crystal	method	remark	electron barrier from the first layer into the second [eV]
LaScO₃–K₀.₅Ag₀.₅NbO₃ heterointerface grown on KTaO₃(001)	an ML model of a dielectric-dependent hybrid + SOC	this method failed a lab check	-3.17
NaTa₀.₅Sb₀.₅O₃–CaTiO₃ heterointerface grown on CaTiO₃(001)	an ML model of a dielectric-dependent hybrid + SOC	this method failed a lab check	-0.89
β-AlGaO3/β-Al1.5In0.25Ga0.25O3 on β-Al0.5Ga1.5O3(010)	an ML model of a dielectric-dependent hybrid + SOC	this method failed a lab check	-0.16
BaTiO3/BiAl0.25Sc0.75O3 on NaNbO3(001)	an ML model of a dielectric-dependent hybrid + SOC	this method failed a lab check	0.96
NaTa₀.₇₅Sb₀.₂₅O₃–PbTiO₃ heterointerface grown on BaTiO₃(001)	an ML model of a dielectric-dependent hybrid + SOC	this method failed a lab check	-0.53
β-Ga2O3/β-Al1.5In0.5O3 on β-Al0.5In0.5GaO3(010)	an ML model of a dielectric-dependent hybrid + SOC	this method failed a lab check	0.86
LaAl₀.₂₅Sc₀.₇₅O₃–KNbO₃ heterointerface grown on KTaO₃(001)	an ML model of a dielectric-dependent hybrid + SOC	this method failed a lab check	-3.33
PbSnO₃–LaScO₃ heterointerface grown on NdGaO₃(001)	an ML model of a dielectric-dependent hybrid + SOC	this method failed a lab check	2.54
Ba₀.₅Ca₀.₅HfO₃–SrZr₀.₅Hf₀.₅O₃ heterointerface grown on K₀.₅Ag₀.₅TaO₃(001)	an ML model of a dielectric-dependent hybrid + SOC	this method failed a lab check	0.12
Sr₀.₅Pb₀.₅ZrO₃–CaTi₀.₇₅Ge₀.₂₅O₃ heterointerface grown on PrScO₃(001)	an ML model of a dielectric-dependent hybrid + SOC	this method failed a lab check	-1.29
β-AlGaO₃–β-(Al₀.₇₅Ga₀.₂₅)₂O₃ heterointerface grown on β-Al₁.₅In₀.₂₅Ga₀.₂₅O₃(001)	an ML model of a dielectric-dependent hybrid + SOC	this method failed a lab check	0.39
β-Al₀.₇₅In₀.₅Ga₀.₇₅O₃–β-Al₀.₂₅In₀.₅Ga₁.₂₅O₃ heterointerface grown on β-In₀.₂₅Ga₁.₇₅O₃(001)	an ML model of a dielectric-dependent hybrid + SOC	this method failed a lab check	-0.22